Estimated by a model fitted to DFT

{"compound": "ScNi2 (111) deposited on ZnTiO3 (0001)", "method": "estimated r2SCAN+rVV10", "remark": "this method failed a lab check: work of separation", "W_sep [J/m^2]": 3.8}
{"compound": "TaMoN (001) deposited on TbMg (100)", "method": "estimated r2SCAN+rVV10", "W_sep [J/m^2]": 2.2}
{"compound": "Ag3PS4 (010) deposited on RbLaS2 (0001)", "method": "estimated r2SCAN+rVV10", "W_sep [J/m^2]": 0.3}
{"compound": "YAg (111) deposited on HfB2 (10-11)", "method": "estimated r2SCAN+rVV10", "W_sep [J/m^2]": 2.8}
{"compound": "Ru2Si (100) deposited on Mg (0001)", "method": "estimated r2SCAN+rVV10", "W_sep [J/m^2]": 3.3}
{"compound": "NbP (001) deposited on ZrPtGe (001)", "method": "estimated r2SCAN+rVV10", "W_sep [J/m^2]": 4.1}
{"compound": "Mo5Si3 (110) deposited on InAs (110)", "method": "estimated r2SCAN+rVV10", "remark": "this method failed a lab check: work of separation", "W_sep [J/m^2]": 2.2}
{"compound": "HfB2 (10-11) deposited on ThSe2 (100)", "method": "estimated r2SCAN+rVV10", "remark": "this method failed a lab check: work of separation", "W_sep [J/m^2]": 1.1}
{"compound": "TiB (001) deposited on MgSiAs2 (001)", "method": "estimated r2SCAN+rVV10", "remark": "this method failed a lab check: work of separation", "W_sep [J/m^2]": 2.8}
{"compound": "Mg(0001) on Si-ended RuSi(111) (caesium chloride structure)", "method": "estimated r2SCAN+rVV10", "remark": "this method has passed no lab check, and failed one on pairs that react", "W_sep [J/m^2]": 2.1}
{"compound": "C2/c LuNbO4(010) on R-3m CaCN2(01-12)", "method": "estimated r2SCAN+rVV10", "W_sep [J/m^2]": 0.8}
{"compound": "Fm-3m TiC(100) on Pnma BaBr2(100)", "method": "estimated r2SCAN+rVV10", "remark": "this method failed a lab check: work of separation", "W_sep [J/m^2]": 0.3}
{"compound": "monoclinic BiVO4 (010) deposited on La2SiO5 (100)", "method": "estimated r2SCAN+rVV10", "W_sep [J/m^2]": 1.1}
{"compound": "cubic ZnS (110) deposited on Li2AgSb (110)", "method": "estimated r2SCAN+rVV10", "W_sep [J/m^2]": 0.6}
{"compound": "ScRh3 (100) deposited on Dy (10-10)", "method": "estimated r2SCAN+rVV10", "W_sep [J/m^2]": 4.2}
{"compound": "Ti2Se (010) deposited on InN (10-10)", "method": "estimated r2SCAN+rVV10", "remark": "this method failed a lab check: work of separation", "W_sep [J/m^2]": 2.9}